Estimated by a model fitted to DFT

surrogate HSE06 predicts that a nearest-neighbor pair of a missing C atom and P replacing a Si atom in 4H-SiC has a complex binding energy with E_F at the valence band's top of -0.62 eV. surrogate HSE06 gives C on Ge's site next to Sb on Ge's site in alpha-Ge a binding energy for C_Ge(0) + Sb_Ge(+1) + e⁻ → C_Ge–Sb_Ge(0) of 0.06 eV.